Rough figures, taken from calculations and perturbed at random

With approximate HSE06, we obtain for B substituting for C adjacent to As substituting for Si in 4H-silicon carbide in P63mc, #186 a binding energy (positive if they attract) (As_Si(+1) + B_C(0) → As_Si–B_C(+1)) of 0.71 eV. With approximate HSE06, we obtain for W substituting for Hf adjacent to Sr substituting for Hf in baddeleyite-type hafnia (remark: some electrons of W_Hf(-3) may be the host's own) a binding energy (positive if they attract) (Fermi level at the conduction band's bottom) of -0.31 eV.